Approximate values from a learned model for possibly hypothetical materials (not first-principles results)

[ML-r²SCAN] Tb2YbHo4Tl2O18 [Amm2, #38]: bulk modulus = 151 GPa
[ML-r2SCAN with HSE06 band edges] TiCu2Al/H-terminated diamond(110) (remark: this method failed a lab check): electron barrier = 4.91 eV
[ML-r²SCAN] Sr8Y7InB16O48 [Pmmn, #59]: formation energy = -3.01 eV/atom
[ML-r²SCAN] Ca5Nd5Si2Te10 [Cmmm, #65] (remark: 4f levels left out): estimated band gap = 0.00 eV
[ML-r2SCAN+rVV10] CaGeS2 [P2_1/c, #14] (remark: without LO-TO splitting): highest zone-center phonon frequency = 336 cm-1
[ML-r2SCAN+rVV10] strontium indium sulfide [I422, #97]: mean electron effective mass = 0.33 m_e
[ML-r²SCAN] Rb2Al4CdSe2O12 [Cm, #8]: static dielectric constant = 7.3
[ML-r2SCAN+rVV10] non-crystalline Si–As–Te–Se (43 at.% Si, 12 at.% As, 18 at.% Te and 27 at.% Se) (remark: a learned potential made the glass): formation energy = -0.10 eV/atom
[ML-r2SCAN+U] magnesium cobaltite [Pnma, #62] (remark: without LO-TO splitting): highest zone-center phonon frequency = 754 cm-1
[ML-r²SCAN] KNa5AlAs3 [P-1, #2]: mean lattice thermal conductivity with one isotope of each element at 300 K by the Boltzmann equation in r2SCAN = 0.71 W/(m K)
[ML-r2SCAN+rVV10] Be3TeSe2 [Fdd2] (remark: without LO-TO splitting): highest zone-center phonon frequency = 578 cm-1
[an ML model of a learned potential] amorphous Mg53Ge36Ti11 oxynitride with 21% N: density = 3.56 g/cm³
[ML-HSE06] K2TlUBr6 [C2/m, #12]: estimated band gap = 2.79 eV
[ML-HSE06 + spin-orbit coupling] interface of AlP with In0.125Al0.375Ga0.5As0.8125Sb0.1875 (substrate: GaAs(001)) (remark: this method failed a lab check): hole barrier from the first layer into the second = -1.11 eV
[ML-r²SCAN] strontium metaphosphate [P2_12_12_1, #19] (remark: without LO-TO splitting): highest zone-center phonon frequency = 1291 cm-1
[ML-r2SCAN with HSE06 band edges] lanthanum indate [P6_3/mmc, #194], vacant O site (remark: further charges may be stable): transition level above valence band (+1/0) = 2.92 eV
[ML-r²SCAN] CaRhCu [Pnma]: formation energy = -0.26 eV/atom
[ML-r2SCAN+rVV10 with HSE06 band edges] monolayer GeS on Ru(10-11) (remark: this method failed a lab check): electron barrier = 0.79 eV
[ML-r²SCAN] ThNi3Si2 (101) surface [Imma, #74]: adsorption energy of Cl by r2SCAN = -2.27 eV
[ML-r2SCAN+rVV10 with HSE06 band edges] MgTiO3(10-14) (R-3)/CaPtF6(01-12) (R-3): valence offset (film less substrate) = 0.54 eV
[ML-r²SCAN] Fe6CoBC3 [Pnnm, #58]: plasma frequency = 2.24 eV
[ML-r2SCAN with HSE06 band edges] TiOs on 4H-SiC(000-1) (remark: this method failed a lab check): electron barrier = 1.71 eV
[ML-r²SCAN] Bi15Se16S4 [P-3m1]: plasma frequency = 1.53 eV
[ML-r2SCAN+rVV10] Pd(001) on LaPO4(001) (monazite structure) (remark: this method failed a lab check): work of separation = 0.90 J/m²
[ML-r²SCAN] Pt6AlSn (211) surface [Fm-3m, #225]: work function = 4.87 eV
[ML-r²SCAN] NaBiCrMoO8 [P-1, #2]: bulk modulus = 36.0 GPa
[an ML model of a learned potential] amorphous Ge22Ga17Te52S9: density = 5.07 g/cm³
[ML-r²SCAN] BaGeV2O8 [C2/m, #12]: mean electron effective mass = 3.2 m_e
[ML-r²SCAN] TeRu4Se [I422, #97]: bulk modulus = 101 GPa
[ML-r2SCAN+rVV10 with HSE06 band edges] monolayer SnSe2 contacted by Ag(111) (remark: this method failed a lab check): electron barrier = 0.00 eV
[ML-r²SCAN] Ca12LuAl14MoBrO37 [P-1, #2] (remark: without LO-TO splitting): highest zone-center phonon frequency = 898 cm-1
[ML-r²SCAN] La35Si14As14P [Pmmm, #47]: shear modulus = 35.4 GPa